Machine-learning estimates, not calculations

Formula; Functional; Remark; Work of separation [J/m²]
orthorhombic AuSn4(010)/orthorhombic V3B4(110) interface; ML-estimated r2SCAN+rVV10; -; 2.04
orthorhombic PtGe2(010)/tetragonal TaP(001) interface; ML-estimated r2SCAN+rVV10; -; 3.46
NaCl-type NaH(100)/cubic Ca3BiN(100) interface; ML-estimated r2SCAN+rVV10; -; 0.48
Cmcm TaB(010) on I41/amd CaCrO4(110); ML-estimated r2SCAN+rVV10; this method failed a lab check: work of separation; 2.98
monoclinic Sb2AsS2(20-1)/trigonal CaI2(0001) interface; ML-estimated r2SCAN+rVV10; -; 0.21
Pnma Cr3C2(001) on R-3m Sr3V2O8(01-15); ML-estimated r2SCAN+rVV10; this method failed a lab check: work of separation; 1.66
zinc-blende ZnTe(111)A/hexagonal BaAgSb(0001) interface; ML-estimated r2SCAN+rVV10; -; 0.35
KBr(110) with an Al(111) overlayer; ML-estimated r2SCAN+rVV10; this method failed a lab check: a work of adhesion's change between two substrates; 0.32
monoclinic TaSb2(001)/tetragonal MoSi2(001) interface; ML-estimated r2SCAN+rVV10; -; 3
face-centered cubic Ag(111)/hexagonal ZnO(11-20) interface; ML-estimated r2SCAN+rVV10; this method failed a lab check: work of separation; 1.12
P-3m1 CaMg2N2(10-11) on Cmcm Sr2Ta2O7(010); ML-estimated r2SCAN+rVV10; -; 0.78
hexagonal Cr2AlC(0001)/hexagonal Re(10-11) interface; ML-estimated r2SCAN+rVV10; -; 6.36
rhombohedral BaSnF6(10-10)/cubic CaO(100) interface; ML-estimated r2SCAN+rVV10; -; 0.45
tetragonal TiAlN2(001) [rock salt (100)]/tetragonal Hf2Ge(211) interface; ML-estimated r2SCAN+rVV10; -; 2.59
cubic NbN(100)/cubic La(111) interface; ML-estimated r2SCAN+rVV10; -; 2.4
tetragonal FePt(001)/tetragonal Zr5Te4(110) interface; ML-estimated r2SCAN+rVV10; -; 2.09